Machine-learning estimates, not calculations

With estimated HSE, we obtain for O at the C position paired with Al at the C position in 4H-SiC (remark: shallow levels aren't counted) a (0/1-) thermodynamic transition level above the valence band edge of 2.48 eV.
Calculations on Re at the Hf position paired with C at the O position in ferroelectric orthorhombic HfO₂ with surrogate HSE (remark: shallow levels aren't counted) yield a (1-/2-) thermodynamic transition level above the valence band edge of 4.72 eV.
With ML-predicted HSE, we obtain for S at the O position paired with N at the O position in theta-Al₂O₃ (#12) (remark: shallow levels aren't counted) a (0/1-) thermodynamic transition level above the valence band edge of 2.89 eV.
With ML-estimated HSE, we obtain for P at the N position paired with Be at the B position in cubic BN (remark: shallow levels aren't counted) a (0/1-) thermodynamic transition level above the valence band edge of 1.73 eV.